Machine-learning estimates, not calculations

1. GaSb(100) on top of Ba2CaWO6(110): surrogate r2SCAN+rVV10 work of separation 1.43 J/m²
2. YCu5(0001) on top of Cu2SnTe3(010): surrogate r2SCAN+rVV10 work of separation 1.63 J/m²
3. NiAl(110) on top of SrMoO4(112): surrogate r2SCAN+rVV10 (remark: this method failed a lab check: work of separation) work of separation 0.76 J/m²
4. Pnma NiGe(001) on P-3m1 Pr2O2Se(0001): surrogate r2SCAN+rVV10 (remark: this method failed a lab check: work of separation) work of separation 1.07 J/m²